Estimates for ideal, clean interfaces

1. ThRh3(110) [Pm-3m]/PrScO3(100) [Pnma] interface: ML-r²SCAN+rVV10 (remark: this method failed a lab check: work of separation) interfacial work of separation 2.32 J/m2
2. MoSe2(0001) [P6_3/mmc]/LaInO3(110) [Pnma] interface: ML-r²SCAN+rVV10 interfacial work of separation 0.37 J/m2
3. SnO2(100) [P4_2/mnm]/SrHfO3(001) [Pnma] interface: ML-r²SCAN+rVV10 interfacial work of separation 2.73 J/m2
4. Au(100) [Fm-3m]/Ag3PO4(100) [P-43n] interface: ML-r²SCAN+rVV10 (remark: this method failed a lab check: work of separation) interfacial work of separation 1.41 J/m2
5. Mo2N(100) [I4_1/amd]/NbGe2(10-10) [P6_222] interface: ML-r²SCAN+rVV10 interfacial work of separation 2.9 J/m2
6. ScAlO3(100) [Pnma]/RbBr(110) [Fm-3m] interface: ML-r²SCAN+rVV10 interfacial work of separation 0.89 J/m2
7. LuTaO4(010) [P2/c]/Zn2V2O7(110) [C2/m] interface: ML-r²SCAN+rVV10 interfacial work of separation 1.61 J/m2
8. CdSe(110) [F-43m]/Sc2Se3(001) [Fddd] interface: ML-r²SCAN+rVV10 interfacial work of separation 0.47 J/m2